Approximate values from a learned model for known or invented materials.

BaCa$_{8}$Y$_{4}$Hf$_{16}$Ag$_{6}$Te$_{12}$Se in #123; ML-r²SCAN; bulk modulus 64 GPa
In3FeSb14Pd24Rh3 in R3m; ML-r²SCAN; bulk modulus 134 GPa
MgPtAl in #62; ML-r²SCAN; predicted band gap 0.00 eV
Sr$_{2}$Al$_{2}$HfO$_{7}$ in #2; ML-r2SCAN+rVV10; predicted band gap 4.85 eV
Hf$_{4}$Ni$_{15}$P$_{10}$ in #46; ML-r²SCAN (remark: without LO-TO splitting); highest zone-center phonon 446 cm⁻¹
Hf5Ir2Te2 in Cmce; ML-r²SCAN; bulk modulus 98 GPa
nickel(001) on B-terminated titanium diboride (0001) (aluminium diboride type); ML-r2SCAN+rVV10 (remark: this method failed a lab check); work of separation 5.51 J/m²
Y$_{3}$ScV$_{4}$Ge$_{4}$C$_{4}$ in #186; ML-r²SCAN; predicted band gap 0.00 eV
LaSnH$_{4}$S in #40; ML-r²SCAN; hole mass 0.73 m_e
Ba2HfOS3 in C2/m; ML-r²SCAN; shear modulus 34.4 GPa
NbMoO$_{2}$Br$_{4}$ in #15; ML-HSE; predicted band gap 1.79 eV
a-SnO$_{2}$-Ga$_{2}$O$_{3}$-In$_{2}$O$_{3}$-ZnO (14.2 mol% ZnO, 10.1 mol% Ga$_{2}$O$_{3}$ and 8.3 mol% In$_{2}$O$_{3}$, balance SnO$_{2}$); ML-r2SCAN with HSE06's shift (remark: a learned potential made the glass; this method failed a lab check); predicted Tauc gap 2.28 eV
CsClF$_{4}$ in #71; ML-r²SCAN; static dielectric constant 6.18
TlCu$_{11}$As$_{4}$ in #57, (010) facet; ML-r²SCAN; work function 4.33 eV
BaNiInO4 in P21; ML-HSE; predicted band gap 2.20 eV
CaY$_{2}$GaO$_{5}$Cl in #129; ML-r2SCAN+rVV10; shear modulus 50 GPa
Na2MgSi5O12 in P2/c, Al on Si's site; ML-HSE (remark: further charges may be stable); transition level above valence band (0/-1) 1.03 eV
Ru$_{3}$Co$_{3}$Si$_{2}$ in #160; ML-GGA-PBEsol; phonon-limited resistivity at 300 K 32.9 μΩ cm
VTc(100) with a Bi$_{2}$GeO$_{5}$(100) overlayer; ML-r2SCAN+rVV10 (remark: this method failed a lab check); work of separation 3.95 J/m²
Ca$_{3}$SiO(100)/germanium(100); ML-r2SCAN+rVV10 with HSE06 band edges; valence offset (film less substrate) -0.02 eV
FeAl$_{4}$ in #15; ML-r²SCAN; plasma frequency 2.19 eV
Be$_{3}$Zn$_{2}$Se$_{5}$ in #44; ML-r²SCAN; static dielectric constant 8.4
two-layer TaMoS$_{4}$ slab; ML-r2SCAN+rVV10 (remark: this method failed a lab check); work of separation 0.376 J/m²
amorphous Bi70Ti22Si8 oxide; ML-r²SCAN (remark: a learned potential made the glass); static dielectric constant 26.3